Approximate values: calculated results with some random noise added.

The lowest energy found relative to the nearest pair (charge -2, 4.68 Å apart) for Mg on Zn's site next to a vacancy of Zn in InGaZnO4 (P2/m, an ordered alloy), according to approximate DFT (r2SCAN), is -0.1 eV.
Q: What is the approximate DFT (r2SCAN) binding energy (positive if they attract) (B_Si(-1) + v_C(+1) → B_Si–v_C(0)) for a defect pair of Si-site B and a missing C atom in 4H-carborundum (P6<sub>3</sub>mc)? A: 1.9 eV.
The short answer is that the approximate hybrid DFT (HSE06) transition level below conduction band (0/-2) for a defect pair of In on a lattice site and the F interstitial in Ge (germanium) is 0.0 eV.
The segregation energy at the deepest site obtained with approximate DFT (r2SCAN) for Nb solute in Au at 500 K is about -0.15 eV.
In approximate hybrid DFT (HSE06), the top of the highest hop in which the guest moves associated with Ga-vacancy-assisted migration of Ga-site Ge in GaAs (gallium monoarsenide) (charge state -2) is about 2.45 eV.
The approximate r2SCAN+rVV10 with HSE06 band edges result for the electron barrier of the Pb (111)–YF<sub>3</sub> (010) interface is about 3.40 eV.
With the approximate dielectric-dependent hybrid + spin-orbit coupling functional, the hole barrier from the first layer into the second for β-Al0.5Ga1.5O3/β-Al1.5In0.25Ga0.25O3 on β-Ga2O3(−201) (remark: this method failed a lab check: barrier for holes) works out to 0.1 eV.
The approximate r2SCAN+rVV10 with HSE06 band edges value of the hole barrier from the lower sheet into the upper for PbO/SnS<sub>2</sub> bilayer (remark: unreliable, as it has next to no gap; this method failed a lab check: barrier for holes) is about -2.00 eV.
The binding energy (positive if they attract) (between neutral defects) that approximate hybrid DFT (HSE06) assigns to a defect pair of In-site W and the H interstitial in InGaZnO<sub>4</sub> (indium gallium zinc oxide) (P2/m, alloy in an ordered configuration) is -0.30 eV.
The approximate HSE06 + spin-orbit coupling functional places the segregation energy from the bulk for a-Ti<sub>0.50</sub>Ge<sub>0.50</sub>/Ge contact sample #2 with Ge-site As in the film (site #7, neighbors 4 × Ti, 1 × Ge) at -1.31 eV.
For the hole barrier from the lower sheet into the upper of MoSTe/WSeS bilayer (remark: this method failed a lab check: barrier for holes), approximate r2SCAN+rVV10 with HSE06 band edges yields about -1.23 eV.
For reference, the approximate r2SCAN with HSE06 band edges hole barrier for LaCu2 on GaP(001) (remark: this method failed its lab check) is about 1.16 eV.
Approximate r2SCAN (VASP, unrelaxed, k points: 2) shift of the electron barrier for a-Ti<sub>0.50</sub>Si<sub>0.50</sub>/Si contact sample #2 with Si-site Ga in the film (site #5, neighbors 6 × Ti, 3 × Si): -0.01 eV.
